Within ML-r²SCAN+U shifted to the HSE06 gap, RbNa2FeV2O8 (space group P-3, no. 147) is found to have a n(E ⊥ c) at 589 nm of 2.00.
Within ML-r²SCAN+rVV10 with HSE06 band edges, a substitutional lead impurity at the bismuth site in LaBi3Te6 (space group P21/m, no. 11) (defect formation energy minimized over growth conditions) (remark: further charges may be stable) is found to have a formation energy in the -1 charge state with the Fermi level at the valence band maximum of 0.67 eV.
Within ML-r²SCAN shifted to the HSE06 gap, Mg2TiS4 (space group Imma, no. 74) is found to have a birefringence at 589 nm of 0.43.
Within ML-r²SCAN, Li4Al3Si3O12Br (space group P-43n) is found to have an effective longitudinal optical phonon frequency of 74.1 meV.
Within ML-r²SCAN+rVV10, Lu2O(CO3)2 (space group P42/m) is found to have a magnetization M of 0.000 μB/atom.
ordered CdTe0.8Se0.2 (space group Imm2, no. 44) was studied in ML-HSE, where its predicted lowest direct bandgap equals 1.42 eV.
Within ML-r²SCAN, MoNiPt2 (space group I4/mmm) is found to have a μ_0M_s of 0.081 T.
Cd3In2Te2 (space group R-3m, no. 166) was studied in ML-r²SCAN, where its reflectivity at 550 nm equals 59.7 %.
Mg2Zr3In5Co6Rh4 (space group P4/mmm) was studied in ML-r²SCAN, where its vibrational Helmholtz free energy at 50 K equals 30.8 meV atom⁻¹.
P63mc ZnO(11-20) on I-42d ZnGeP2(100) was studied in ML-r²SCAN+rVV10 with HSE06 band edges, where its ΔE_c (film relative to the substrate) equals -1.13 eV.
Within ML-r²SCAN+rVV10, Fr2LiAlSn2Br10 (space group Pmc21, no. 26) is found to have an elastic modulus of 16.3 GPa.
CrS4 (space group C2/c, no. 15) was studied in ML-r²SCAN, where its T_MFA equals 557 K.
magnesium cobaltite (MgCo2O4) (space group Cm, no. 8) was studied in ML-r²SCAN shifted to the HSE06 gap, where its predicted excess of the optical onset over the energy gap equals 0.207 eV.
Within ML-r²SCAN, ZrFeRhIn (space group F-43m, no. 216) is found to have a lightness in the CIE L*a*b* color space of 72.4.
Within ML-r²SCAN+U+rVV10, HfSbO2 (space group Cmc21, no. 36) is found to have a magnetization M of 0.000 μB/atom.
SrHfSi3O9 (space group P-6c2) was studied in ML-r²SCAN, where its Debye temperature equals 500 K.